crystal  space group  system  theory  site-exchange energy for two neighboring atoms [eV]
Cs₂N₄O₁₄U  P2₁/c, no. 14  one cesium and one oxygen atom with their lattice sites swapped, charge: 0  ML-r2SCAN+rVV10  3.49
O₇SnV₂  Pa3̄, no. 205  one tin and one vanadium atom with their lattice sites swapped, charge: 0  ML-r2SCAN meta-GGA  2.61
AlC₄Zr₆  Cmcm, no. 63  one zirconium and one carbon atom with their lattice sites swapped, charge: 0  ML-r2SCAN meta-GGA  8.05
cadmium pyroniobate (Cd₂Nb₂O₇)  Cmc2₁, no. 36  one niobium and one cadmium atom with their lattice sites swapped, charge: 0  ML-r2SCAN meta-GGA  1.73
nickel pyrovanadate (Ni₂V₂O₇)  Fdd2, no. 43  one nickel and one vanadium atom with their lattice sites swapped, charge: 0  ML-r2SCAN meta-GGA  2.58
AsSn₃Te₄  Cmmm, no. 65  one arsenic and one tin atom with their lattice sites swapped, charge: 0  ML-r2SCAN+rVV10  0.13
Mg₄O₁₀Ti₃  Pbca, no. 61  one magnesium and one titanium atom with their lattice sites swapped, charge: 0  ML-r2SCAN meta-GGA  0.55
CuMoSn₂Ti₂  Pmc2₁, no. 26  one tin and one titanium atom with their lattice sites swapped, charge: 0  ML-r2SCAN meta-GGA  1.51